Estimates for ideal, clean interfaces

Q: What does ML-predicted r2SCAN+rVV10 give for Pnma CoB(001) on C2/c GdNbO4(110) (remark: this method failed a lab check: work of separation)?
A: The work of separation is 1.3 J/m².